Values estimated by a neural network (not calculations)

AlP/AlGaP (Al fraction 0.25) heterostructure on a (110) GaP substrate by ML-HSE06+SOC (remark: this method failed a lab check) -> valence band lineup (AlP measured from Al₀.₂₅Ga₀.₇₅P) -0.44 eV
Re(0001) deposited on V-terminated aluminium diboride-structured VB₂(0001) by ML-r2SCAN+rVV10 (remark: this method failed a lab check) -> ideal work of separation (W_sep) 5.88 J m⁻²
AgInRhMo₂O₃(PO₄)₃ (#1) by ML-r2SCAN+U -> ΔH_f -2.01 eV atom⁻¹
Li₁₄Zn₁₂C₁₃ (#44) by ML-r2SCAN meta-GGA -> shear modulus G 55 GPa